junction between GaSb and InₓAl₁₋ₓSb (x = 0.0625) on InP(001) by ML-HSE06+SOC (remark: this method failed a lab check) => conduction-band edge of In₀.₀₆₂₅Al₀.₉₃₇₅Sb above that of GaSb -0.08 eV
junction between InₓGa₁₋ₓP (x = 0.125) and InₓGa₁₋ₓP (x = 0.1875) on GaAs(001) by ML-HSE06+SOC (remark: this method failed a lab check) => conduction-band edge of In₀.₁₈₇₅Ga₀.₈₁₂₅P above that of In₀.₁₂₅Ga₀.₈₇₅P 0.06 eV
Zn0.1875Mg0.8125Se0.625Te0.375/Zn0.5Mg0.5Se0.6875Te0.3125 on InP(001) by ML-HSE06+SOC (remark: this method failed a lab check) => conduction-band edge of Zn₀.₅Mg₀.₅Se₀.₆₈₇₅Te₀.₃₁₂₅ above that of Zn₀.₁₈₇₅Mg₀.₈₁₂₅Se₀.₆₂₅Te₀.₃₇₅ -0.17 eV
junction between Ge and Si₁₋ₓGeₓ (x = 0.03125) on Si₀.₅₉Ge₀.₄₁(001) by ML-HSE06+SOC (remark: this method failed a lab check) => conduction-band edge of Si₀.₉₆₈₇₅Ge₀.₀₃₁₂₅ above that of Ge -0.62 eV
Mg0.1875Zn0.8125O/In0.1875Ga0.8125N on AlN(0001) by ML-HSE06+SOC (remark: this method failed a lab check) => conduction-band edge of In₀.₁₈₇₅Ga₀.₈₁₂₅N above that of Mg₀.₁₈₇₅Zn₀.₈₁₂₅O -0.45 eV
junction between Zn₀.₆₂₅Cd₀.₃₇₅Se₀.₄₃₇₅Te₀.₅₆₂₅ and AlₓGa₁₋ₓSb (x = 0.125) on Al₀.₁₈₇₅Ga₀.₈₁₂₅Sb(001) by ML-HSE06+SOC (remark: this method failed a lab check) => conduction-band edge of Al₀.₁₂₅Ga₀.₈₇₅Sb above that of Zn₀.₆₂₅Cd₀.₃₇₅Se₀.₄₃₇₅Te₀.₅₆₂₅ 0.13 eV
junction between In₀.₀₆₂₅Al₀.₅Ga₀.₄₃₇₅As and AlₓGa₁₋ₓAs (x = 0.6875) on GaAs(001) by ML-HSE06+SOC (remark: this method failed a lab check) => conduction-band edge of Al₀.₆₈₇₅Ga₀.₃₁₂₅As above that of In₀.₀₆₂₅Al₀.₅Ga₀.₄₃₇₅As -0.08 eV
junction between In₀.₃₁₂₅Al₀.₂₅Ga₀.₄₃₇₅As and In₀.₁₂₅Al₀.₇₅Ga₀.₁₂₅As₀.₈₁₂₅Sb₀.₁₈₇₅ on InP(001) by ML-HSE06+SOC (remark: this method failed a lab check) => conduction-band edge of In₀.₁₂₅Al₀.₇₅Ga₀.₁₂₅As₀.₈₁₂₅Sb₀.₁₈₇₅ above that of In₀.₃₁₂₅Al₀.₂₅Ga₀.₄₃₇₅As 0.53 eV
junction between InₓAl₁₋ₓP (x = 0.625) and AlₓGa₁₋ₓAs (x = 0.5) on Ge(110) by ML-HSE06+SOC (remark: this method failed a lab check) => conduction-band edge of Al₀.₅Ga₀.₅As above that of In₀.₆₂₅Al₀.₃₇₅P 0.18 eV
InAs0.75Sb0.25/In0.4375Al0.5625As on InAs(001) by ML-HSE06+SOC (remark: this method failed a lab check) => conduction-band edge of In₀.₄₃₇₅Al₀.₅₆₂₅As above that of InAs₀.₇₅Sb₀.₂₅ 0.63 eV
AlP0.5625Sb0.4375/Al0.3125Ga0.6875P0.625Sb0.375 on InP(110) by ML-HSE06+SOC (remark: this method failed a lab check) => conduction-band edge of Al₀.₃₁₂₅Ga₀.₆₈₇₅P₀.₆₂₅Sb₀.₃₇₅ above that of AlP₀.₅₆₂₅Sb₀.₄₃₇₅ 0.03 eV
junction between ZnSe₁₋ₓTeₓ (x = 0.3125) and InₓGa₁₋ₓP (x = 0.375) on GaAs(001) by ML-HSE06+SOC (remark: this method failed a lab check) => conduction-band edge of In₀.₃₇₅Ga₀.₆₂₅P above that of ZnSe₀.₆₈₇₅Te₀.₃₁₂₅ -0.01 eV